Estimated by a model fitted to DFT

| formula | theory | remark | ideal work of separation (W_sep) [J m-2] |
|---|---|---|---|
| Pm-3m VIr3(100) on I4/mcm SrS2(001) | ML-r²SCAN+rVV10 | this method failed a lab check: work of separation | 3.3 |
| Fm-3m TaN(100) on Pm-3n Mo3Ge(100) | ML-r²SCAN+rVV10 | - | 3.4 |